{"formula": "monoclinic Cs₂Te₂Se", "sg": "Cc", "xc": "ML-r2SCAN meta-GGA", "remark": "without LO-TO splitting", "highest Γ-point phonon frequency [1/cm]": 202}
{"formula": "monoclinic U₈AsP₇O₃₆", "sg": "P2₁", "xc": "ML-r2SCAN meta-GGA", "mh* [m₀]": 43}
{"formula": "orthorhombic ordered CdTe₀.₅S₀.₅(0 1 0)", "sg": "Pna2₁", "xc": "ML-r2SCAN meta-GGA", "surface energy [J/m²]": 0.3}
{"formula": "In₁₄Ge₁₂Se₇₄ glass (at.%)", "xc": "ML-r2SCAN meta-GGA", "remark": "a learned potential made the glass", "static dielectric constant": 12}
{"formula": "orthorhombic Mn₃Ga₂B₄", "sg": "Immm", "xc": "ML-r2SCAN meta-GGA", "shear modulus of elasticity [GPa]": 106}
{"formula": "monoclinic NaC₆O₂I₄", "sg": "P2", "xc": "ML-r²SCAN+rVV10", "shear modulus of elasticity [GPa]": 7}
{"formula": "TiOs on BP(110)", "xc": "ML-r2SCAN meta-GGA", "specific interfacial energy [J/m²]": 1.7}
{"formula": "orthorhombic Ca₂Zn", "sg": "Pnma", "xc": "ML-r2SCAN meta-GGA", "plasma frequency ωp [eV]": 2.9}
{"formula": "tetragonal Mn₃CoAl₄", "sg": "P4/mmm", "xc": "ML-r²SCAN, from the Fermi surface", "mean intraband plasma frequency [eV]": 3.9}
{"formula": "monoclinic Y₆BiAs₃Se₂", "sg": "C2/m", "case": "neutral As-site vacancy (V_As), As-rich", "xc": "ML-r²SCAN+rVV10", "formation enthalpy [eV]": 4.4}
{"formula": "rhombohedral zinc metatitanate", "sg": "R3c", "case": "N at the O position (N_O)", "xc": "an ML model of the study of a defect (r²SCAN, against HSE06's band edges)", "remark": "further charges may be stable", "defect formation energy for a midgap Fermi level, minimized over the allowed atomic chemical potentials [eV]": 2.1}
{"formula": "(HfO₂)₀.₅₃₉(Al₂O₃)₀.₁₇₄(GeO₂)₀.₂₆₃(Sc₂O₃)₀.₀₂₄ glass", "xc": "ML-r²SCAN+rVV10", "remark": "a learned potential made the glass", "tensile modulus [GPa]": 132}